# Machine-learning estimates

We ran ML-r²SCAN+rVV10 on amorphous Si59Fe30Ge11 oxide (remark: a learned potential made the glass) and found that its elastic modulus (E) is 60 GPa. We ran ML-r²SCAN+rVV10 with HSE06 band edges on Fm-3m ScSe(100) on Pmc21 AlGaN2(100) [wurtzite (11-20)] (remark: this method failed a lab check) and found that its Schottky barrier Φ_n is 1.6 eV.